These calculated values have been blurred a little, so none is exact.

Turning to S substituting for Ge in plane 3 (site 6, 1 Ge and 3 Si neighbors) at the a-Ti0.50(Si,Ge)0.50/Si0.5Ge0.5 interface, wide sample 7, the approximate HSE06 with spin–orbit coupling change in n-type Schottky barrier height amounts to -0.31 eV.
In this work, the change in n-type Schottky barrier height for Ga for Si in plane 3 (site 4, with 4 Si as neighbours) at a contact of amorphous Co0.50Si0.50 on Si, sample 3 at the approximate r2SCAN (VASP, unrelaxed) level is 0.59 eV.
The approximate r2SCAN (Ansatz, unrelaxed, k points: 2, spin orbit: False) number for the change in n-type Schottky barrier height of substitutional Sb on Si site 1 (1 Ti and 3 Si neighbors) in the film of the amorphous Ti0.50Si0.50/Si contact (sample 10) is about -0.2 eV.
System: Al for Ge in plane 3 (site 4, with 1 Ti, 1 Ge and 3 Si as neighbours) at a contact of amorphous Ti0.33(Si,Ge)0.67 on Si0.5Ge0.5, sample 4; functional: approximate HSE06 (Ansatz, unrelaxed); change in n-type Schottky barrier height: about 0.7 eV.
The approximate r2SCAN (Ansatz, unrelaxed) functional places the change in n-type Schottky barrier height for Al-doped a-Ti0.50(Si,Ge)0.50/Si0.5Ge0.5 contact sample 11 (dopant on Si site 2, plane 2, coordination: 3 Ge + 1 Si) at 0.83 eV.
Note on wide model 6 of the a-Ti0.50Si0.50/Si interface with B_Si in plane 2 (site 5, 4 Si in the first shell): change in n-type Schottky barrier height with approximate r2SCAN (VASP, relaxed, k points: 3) is about 0.2 eV.
The predicted change in n-type Schottky barrier height for a-Ti0.50(Si,Ge)0.50/Si0.5Ge0.5 interface model 1 with Ga_Ge in plane 4 (site 3, first shell of 2 Ge and 2 Si), using approximate r2SCAN (VASP, unrelaxed, k points: 2), is about 0.82 eV.
Next is Sn in a void on the film side of the a-Ti0.50Si0.50/Si interface (sample 1, site 1, coordinated by 1 Ti and 8 Si), where approximate HSE06 with spin–orbit coupling puts the change in n-type Schottky barrier height at 0.01 eV.
With the approximate HSE06 with spin–orbit coupling functional, the change in n-type Schottky barrier height for the phosphorus impurity occupying silicon site 1 in plane 4, surrounded by 4 Si, at an amorphous Co0.50Si0.50 contact on silicon (sample 3) works out to about -1.03 eV.
Our approximate HSE06 with spin–orbit coupling estimate of the change in n-type Schottky barrier height for the boron impurity occupying silicon site 1 in plane 3, surrounded by 4 Si, at an amorphous Ni0.50Si0.50 contact on silicon (sample 1) is 0.35 eV.
With approximate r2SCAN (Ansatz, on VASP's structure), the change in n-type Schottky barrier height for Ga-doped a-Ti0.50(Si,Ge)0.50/Si0.5Ge0.5 contact sample 13 (dopant on Si site 1, plane 1, coordination: 2 Ge + 2 Si) is about 0.04 eV.
Method: approximate HSE06 with spin–orbit coupling; property: change in n-type Schottky barrier height; structure: As for Si in plane 5 (site 7, with 4 Si as neighbours) at a contact of amorphous Ti0.50Si0.50 on Si, wide sample 1; value: about -0.44 eV.
